Approximate values from a learned model for possibly hypothetical materials (not simulated directly).

crystal & symmetry & functional & shear modulus μ [GPa] \\
\hline
GeO$_{6}$PdTe & P312, #149 & ML-r²SCAN & 72 \\